* Bi3NdPrF15 [P4/nmm, no. 129]: ML-HSE06 (remark: 4f levels left out) estimated energy band gap 6.26 eV
* Cs7KMg4Si4 [P-1], interstitial Si: ML-HSE06 (remark: further charges may be stable) donor level (+1/0) above Ev 0.50 eV
* Ga2Y4Ca2GeO12 [Cmcm, no. 63], Ta-on-Ge substitution, at the defect's most favorable μ limit: ML-r²SCAN with HSE06 band edges (remark: further charges may be stable) defect formation energy E^f for a mid-gap Fermi level 2.54 eV
* Al2FeY6 [P-62m, no. 189], neutral vacant Fe site, iron-rich environment: ML-r2SCAN E_form 0.68 eV